Surrogate-model predictions

| Crystal | Functional | Remark | Work of separation [J/m²] |
|---|---|---|---|
| tetragonal Pd4Se(110) with a cubic Cu3Au(100) overlayer | ML-estimated r²SCAN+rVV10 | - | 3.54 |
| orthorhombic GeSe(100) with an orthorhombic BaCl2(001) overlayer | ML-estimated r²SCAN+rVV10 | - | 0.33 |
| cubic AlAs(110) with an orthorhombic Fe3Al2Si4(010) overlayer | ML-estimated r²SCAN+rVV10 | this method failed a lab check: work of separation | 1.91 |
| orthorhombic GeAsSe(001) with a cubic YbHg(100) overlayer | ML-estimated r²SCAN+rVV10 | this method failed a lab check: work of separation | 2.2 |
| P63/mcm Y5Ge3(0001) on P6/mmm TaB2(10-11) | ML-estimated r²SCAN+rVV10 | - | 2.47 |
| β-WP2(010) with a tetragonal Fe2B(001) overlayer | ML-estimated r²SCAN+rVV10 | - | 2.88 |
| hexagonal GaN(10-10) with an orthorhombic LaRh(010) overlayer | ML-estimated r²SCAN+rVV10 | this method failed a lab check: work of separation | 1.94 |
| tetragonal YPO4(110) with a cubic YB6(111) overlayer | ML-estimated r²SCAN+rVV10 | this method failed a lab check: work of separation | 1.14 |
| cubic AgBr(100) with a cubic AuZn(100) overlayer | ML-estimated r²SCAN+rVV10 | this method failed a lab check: work of separation | 1.09 |
| orthorhombic Mo2C(101) with a hexagonal ZrB2(10-11) overlayer | ML-estimated r²SCAN+rVV10 | - | 4.24 |
| Pm-3m ScPt(111) on R-3m NaHoS2(10-14) | ML-estimated r²SCAN+rVV10 | this method failed a lab check: work of separation | 1.32 |
| tetragonal FePd(101) with a tetragonal Ta2B(101) overlayer | ML-estimated r²SCAN+rVV10 | - | 4.14 |
| Pnma PdGe(111) on P-3m1 Ta2C(0001) | ML-estimated r²SCAN+rVV10 | - | 4.1 |
| trigonal CaMg2N2(0001) with an α-Ta(111) overlayer | ML-estimated r²SCAN+rVV10 | this method failed a lab check: work of separation | 2.19 |
| P-62m Pt2Ge(10-10) on Fm-3m Pb(110) | ML-estimated r²SCAN+rVV10 | - | 1.97 |
| pyrochlore Ca2Ta2O7(110) with an orthorhombic Y3TaO7(100) overlayer | ML-estimated r²SCAN+rVV10 | - | 1.32 |
| monoclinic TaSb2(001) with a hexagonal WC(10-10) overlayer | ML-estimated r²SCAN+rVV10 | - | 3.62 |
| cubic AcH2(111) with a hexagonal ZrB2(0001) overlayer | ML-estimated r²SCAN+rVV10 | - | 2.78 |
| tetragonal CoGa3(111) with an orthorhombic YGe(010) overlayer | ML-estimated r²SCAN+rVV10 | - | 2.04 |
| orthorhombic Ca3SiO(001) with a fluorite ThO2(110) overlayer | ML-estimated r²SCAN+rVV10 | - | 1.54 |
| Zr(0001)/fluorite-type BaF2(110) interface | ML-estimated r²SCAN+rVV10 | this method failed a lab check: a work of adhesion's change between two substrates | 0.93 |
| tetragonal CuAlS2(103) with a cubic ZrMo2(111) overlayer | ML-estimated r²SCAN+rVV10 | this method failed a lab check: work of separation | 2.99 |
| tetragonal InGaSb2(112) [zincblende (110)] with a bcc Ra(110) overlayer | ML-estimated r²SCAN+rVV10 | this method failed a lab check: work of separation | 1.22 |
| α-Ta(100) with a trigonal PtSe2(0001) overlayer | ML-estimated r²SCAN+rVV10 | - | 2.98 |
| Al(001) on ZrSi2(001) (C49 structure) | ML-estimated r²SCAN+rVV10 | this method has passed no lab check, and failed one on pairs that react | 2.29 |
| cubic Sc3InN(110) with a ZrSi2-type HfGe2(001) overlayer | ML-estimated r²SCAN+rVV10 | - | 2.09 |
| rhombohedral TlBiS2(10-14) with a delafossite PtCoO2(0001) overlayer | ML-estimated r²SCAN+rVV10 | this method failed a lab check: work of separation | 3.08 |
| orthorhombic BaCO3(101) with a monoclinic CoGe(110) overlayer | ML-estimated r²SCAN+rVV10 | this method failed a lab check: work of separation | 0.51 |
| cubic ScPt(111) with a hexagonal Hf5Ge3(0001) overlayer | ML-estimated r²SCAN+rVV10 | - | 4.11 |
| I4/mcm Ta2Si(101) on Fm-3m LaS(100) | ML-estimated r²SCAN+rVV10 | - | 2.16 |
| tetragonal Ta2Se(001) with a WC-type ZrTe(11-20) overlayer | ML-estimated r²SCAN+rVV10 | - | 0.59 |
| cubic KHgF3(110) with a fcc Co(100) overlayer | ML-estimated r²SCAN+rVV10 | this method failed a lab check: work of separation | 1.77 |